{"formula": "Ag2In2TeSe3", "sg": "C2", "case": "F on Se's site", "xc": "ML-r2SCAN+rVV10 with HSE06 band edges", "remark": "further charges may be stable", "(1+/0) level relative to the valence band maximum [eV]": 0.94}
{"formula": "triclinic Sr2AlSbO5", "sg": "P-1, triclinic", "case": "N_O center", "xc": "ML-HSE06 hybrid DFT", "remark": "further charges may be stable", "(1+/0) level relative to the valence band maximum [eV]": 0.57}
{"formula": "Sc2Si2O7", "sg": "C2/m", "case": "interstitial O", "xc": "ML-HSE06 hybrid DFT", "remark": "further charges may be stable", "(1+/0) level relative to the valence band maximum [eV]": 1.39}
{"formula": "monoclinic Bi2(SO4)(TeO3)2", "sg": "C2/c, monoclinic", "case": "Cl_O center", "xc": "ML-r2SCAN with HSE06 band edges", "remark": "further charges may be stable", "(1+/0) level relative to the valence band maximum [eV]": 3.07}
{"formula": "trigonal LiInMo3O8", "sg": "P3m1, trigonal", "case": "Fe_Li center", "xc": "ML-HSE06 hybrid DFT", "remark": "further charges may be stable", "(1+/0) level relative to the valence band maximum [eV]": 2.04}
{"formula": "monoclinic Lu6Y4Te15", "sg": "C2/m, monoclinic", "case": "Te_i center", "xc": "ML-HSE06 hybrid DFT", "remark": "further charges may be stable", "(1+/0) level relative to the valence band maximum [eV]": 0.20}
{"formula": "triclinic FeSi4As4", "sg": "P1, triclinic", "case": "O_As center", "xc": "ML-HSE06 hybrid DFT", "remark": "further charges may be stable", "(1+/0) level relative to the valence band maximum [eV]": 1.31}
{"formula": "monoclinic CaH2P2O7", "sg": "C2/c, monoclinic", "case": "Pr_Ca center", "xc": "ML-r2SCAN with HSE06 band edges", "remark": "further charges may be stable; 4f levels left out", "(1+/0) level relative to the valence band maximum [eV]": 6.17}
{"formula": "monoclinic TlAl2Sb3", "sg": "Cc, monoclinic", "case": "Sb_i center", "xc": "ML-r2SCAN+rVV10 with HSE06 band edges", "remark": "further charges may be stable", "(1+/0) level relative to the valence band maximum [eV]": 0.36}
{"formula": "V2O3(SeO3)2", "sg": "P21/c", "case": "Ta on V's site", "xc": "ML-r2SCAN+rVV10 with HSE06 band edges", "remark": "further charges may be stable", "(1+/0) level relative to the valence band maximum [eV]": 0.93}
{"formula": "orthorhombic CaY2O4", "sg": "Cmcm, orthorhombic", "case": "Cl_O center", "xc": "ML-HSE06 hybrid DFT", "remark": "further charges may be stable", "(1+/0) level relative to the valence band maximum [eV]": 4.68}
{"formula": "rhombohedral Cd2SnBr3Cl3", "sg": "R-3m, rhombohedral", "case": "O_Cl center", "xc": "ML-HSE06 hybrid DFT", "remark": "further charges may be stable", "(1+/0) level relative to the valence band maximum [eV]": 0.57}
{"formula": "SrCoOSe", "sg": "P63mc", "case": "Se on O's site", "xc": "ML-HSE06 hybrid DFT", "remark": "further charges may be stable", "(1+/0) level relative to the valence band maximum [eV]": 0.25}
{"formula": "cubic TiPtGe", "sg": "F-43m, cubic", "case": "P_Ge center", "xc": "ML-r2SCAN with HSE06 band edges", "remark": "further charges may be stable", "(1+/0) level relative to the valence band maximum [eV]": 1.56}
{"formula": "trigonal TiS2", "sg": "P-3m1, trigonal", "case": "H_i center", "xc": "ML-r2SCAN+rVV10 with HSE06 band edges", "remark": "further charges may be stable", "(1+/0) level relative to the valence band maximum [eV]": 0.60}
{"formula": "monoclinic Ba3NF3", "sg": "P2_1/m, monoclinic", "case": "O_N center", "xc": "ML-DD-RSH-CAM", "remark": "further charges may be stable", "(1+/0) level relative to the valence band maximum [eV]": 3.05}